Task: estimate the ML-r²SCAN+rVV10 with HSE06 band edges result for F-43m ScNiBi(110) on P63/mmc SrIn2P2(10-10).
Answer: valence offset (film less substrate) -0.1 eV

Task: estimate the ML-r2SCAN meta-GGA result for La<sub>2</sub>Ru<sub>3</sub>Ga<sub>4</sub>As [#115].
Answer: shear modulus 33 GPa